Estimated by a model fitted to DFT

When Ba at a site normally held by Hf with one Na atom in an interstitial position as its nearest neighbour in monoclinic HfO2 (P21/c) is calculated with surrogate HSE06, the pair binding energy (Ba_Hf(-2) + Na_i(+1) → Ba_Hf–Na_i(-1)) is 0.72 eV.
When oxygen at a silicon site beside substitutional chlorine on the carbon sublattice in 3C-SiC is calculated with surrogate HSE06, the pair binding energy at total charge +3 is 2.49 eV.
When the first-neighbour pair formed by the F interstitial and In on the Zn sublattice in wurtzite ZnO (P63mc) is calculated with estimated HSE06, the charge-neutral pair binding energy is 2.65 eV.
We ran estimated HSE06 on one Li atom in place of a host W atom next to the Li interstitial in bulk 2H-WS2 and found that its equilibrium binding energy at mid-gap is 1.72 eV.
When C on Al's site next to Nb on Al's site in α-Al2O3 is calculated with ML-estimated HSE06, the fixed-charge binding energy (q = -3) is 2.56 eV.
We ran ML-estimated HSE06 on Be on Hf's site next to Br on O's site in HfZrO4 (Pc) (an ordered alloy) and found that its complex binding energy, Be_Hf(-2) + Br_O(-1) → Be_Hf–Br_O(-3) is 1.19 eV.
We ran ML-HSE06 on a complex of a C_N substitution and an extra, interstitial Be atom in sinoite (Si2N2O) and found that its binding energy at E_F = the conduction band's bottom is 0.09 eV.
When Y on Ga's site next to interstitial vanadium (V, which isn't a vacancy) in beta-Ga2O3 (C2/m) is calculated with ML-DFT-HSE06, the binding energy of the complex (Y_Ga^{×} + vanadium_i^{•••} -> (Y_Ga–vanadium_i)^{•••}, positive means attraction) is 0.03 eV.
When the Mn_Ga-W_In complex in InGaZnO4 (P2/m) (an ordered alloy) is calculated with ML-predicted HSE06, the complex binding energy for total charge +4 is -0.75 eV.
When the first-neighbour pair formed by the Cu interstitial and a single Be atom replacing Ga in alpha-GaN is calculated with surrogate HSE06, the pair binding energy (Be_Ga(-1) + Cu_i(+1) → Be_Ga–Cu_i(0)) is 1.38 eV.
We ran ML-estimated HSE06 on a nearest-neighbor pair of Cd at a Be site and C at a Be site in wurtzite BeO and found that its binding energy for C_Be(-2) + Cd_Be(0) → C_Be–Cd_Be(-2) is 1.45 eV.
We ran estimated HSE06 on As on P's site next to Mg on Ga's site in zinc-blende GaP (F-43m) and found that its stabilization energy of the pair in As_P(0) + Mg_Ga(-1) + h⁺ → As_P–Mg_Ga(0) is 0.14 eV.